LaMgSnAg (R3m) by ML-DFT (r2SCAN) => ρλ product along the least favorable axis 68 ×10⁻¹⁶ Ω m²
Ba2CaO6H6 (#14) by ML-DFT (r2SCAN) => stiffness matrix element C33 86 GPa
Ru2TiZn (#123) by ML-DFT (r2SCAN) => solar-weighted absorptance of an optically thick sample 40.0 %
V2YO4 (#141) by ML-DFT (r2SCAN) => total density of states (TDOS) at E_F 0.165 per eV per atom